FeGaO$_6$Te (space group P$\bar{3}$1c) | ML-r2SCAN+U and HSE06 | refractive index (RI) 2.1
NbO$_6$SbSr$_2$ (space group P2$_1$/c) | ML-HSE | refractive index (RI) 2.2
Li8BrCl7F48 (space group C2) | ML-r2SCAN and r2SCAN+rVV10 | refractive index (RI) 1.50
MoO$_3$ (space group Pbcn) | ML-HSE | refractive index (RI) 2.2
N$_7$NbZr$_4$ (space group C2/m) | ML-HSE06, of the electrons alone, at long wavelengths | refractive index (RI) 3.1
NiO$_6$SiY$_2$ (space group P$\bar{3}$m1) | ML-HSE | refractive index (RI) 1.9
KDyS2 (space group R-3m) | ML-HSE | refractive index (RI) 2.1
KLaTe2O8 (space group C2/m) | ML-r²SCAN | refractive index (RI) 1.7
As$_6$Mg$_3$SSi$_3$Zn (space group R3) | ML-r2SCANh, of the electrons alone, at long wavelengths | refractive index (RI) 2.8
BBeNaO$_3$ (space group P2$_1$/c) | ML-PBE0, of the electrons alone, at long wavelengths | refractive index (RI) 1.53
AlGaP$_2$S$_8$ (space group P222) | ML-r2SCAN and r2SCAN+rVV10 | refractive index (RI) 2.0
LaNbO$_6$Sr$_2$ (space group Amm2) | ML-HSE | refractive index (RI) 2.0